1. Sn2Te5 (P1): ML-r2SCAN+rVV10 average volume per atom 35.3 Å³/atom
2. Mn5PdCo4 (P4/mmm): ML-r2SCAN meta-GGA average volume per atom 12.4 Å³/atom
3. Zr2HfAgN (P4/mmm): ML-r2SCAN meta-GGA average volume per atom 17.6 Å³/atom
4. CuCoAs2O7 (P1): ML-r2SCAN+U average volume per atom 11.9 Å³/atom